formula; symmetry; system; functional; remark; result
Sr2SnSe; Cmcm; (130) surface; ML-r²SCAN; -; work function 2.90 eV
AgLa2O3; P-3m1; (10-12) slab; ML-r2SCAN+rVV10; -; work function 2.63 eV
Zr0.58Se0.34As0.08 glass; -; -; ML-r²SCAN; a learned potential made the glass; static dielectric constant 19.2
interface of SrZrxTi1−xO3 (x = 0.5) with LaScxIn1−xO3 (x = 0.5), pseudomorphic on LaAl0.75Lu0.25O3(001); -; -; an ML model of a dielectric-dependent hybrid with spin–orbit coupling; this method failed a lab check; electron barrier from the first layer into the second 2.10 eV
GaRhMg4; P4/mcc; (332) slab; ML-r²SCAN; -; work function 3.79 eV
Ru2P/Si(110) stack, with Ga segregation; -; -; ML-r2SCAN with HSE06 band edges; this method failed a lab check; electron barrier 0.57 eV
bilayer of TiVS4; -; -; ML-r2SCAN+rVV10; this method failed a lab check; work of separation 0.345 J/m²
HfSn/ZnO(000-1) stack; -; -; ML-r²SCAN; -; interface energy -3.27 J/m²
CoPt on amorphous HfO2; -; -; ML-r²SCAN; a learned potential made the glass; unrelaxed work of separation 1.79 J/m²
interface of Al0.3125Ga0.6875As0.5625P0.4375 with AlxGa1−xAs (x = 0.125), pseudomorphic on Al0.125Ga0.875P(001); -; -; ML-HSE06 with spin–orbit coupling; this method failed a lab check; hole barrier from the first layer into the second -0.39 eV
amorphous ZrO2 with an Au3Mg metal gate; -; -; ML-r²SCAN; "a learned potential made the glass; this method failed a lab check"; effective work function 4.11 eV
NbTa; P4_2/mmc; (100) slab; ML-r²SCAN; -; work function 3.84 eV